## Sr$_7$EuMg$_8$O$_{16}$ (space group Pm)
ML-DFT (r2SCAN) results
predicted VBM–CBM gap: 0.17 eV

## zirconium tritelluride (001) (P2$_1$/m) on ZrRu(100) (Pm$\bar{3}$m)
ML-r2SCAN+rVV10 results
remark: this method failed a lab check
work of separation: 2.54 J m⁻²